Predictions of a model fitted to DFT for real and hypothetical materials (not simulated directly).

According to ML-r²SCAN+rVV10, amorphous AsTeSe (atomic ratio As:Te:Se = 15:56:29) (remark: a learned potential made the glass) has a density ρ of 5.3 g/cm^3.